Compound; Space group; System; Method; Remark; Result
Cmc21 Si2N2O(110) on Immm RbO(011); -; -; ML-r2SCAN+rVV10 with HSE06 band edges; -; valence band discontinuity ΔE_v (positive if higher in Si2N2O) -2.3 eV
GaAs0.125Sb0.875/InAs0.8125P0.1875 on In0.875Al0.125As(001); -; -; ML-HSE06+SOC; this method failed a lab check; conduction band discontinuity ΔE_c (positive if higher in InAs0.8125P0.1875) -0.7 eV
TaFe3C; Pnma; (105) surface; ML-r²SCAN; -; E_vac − E_F 4.4 eV
Sn; No. 227; Ba in dilute solid solution; ML-r²SCAN; -; solution energy referenced to the solute's elemental chemical potential 0.0 eV